1. TiPtGa2 (space group Cmcm): ML-r²SCAN daylight through a 10 nm film 21.5 %
2. LiNaCaBr₄ (space group No. 74): ML-r²SCAN+rVV10 shifted to the HSE06 gap efficiency of an ideal solar cell 0.5 μm thick by direct absorption 0.0 %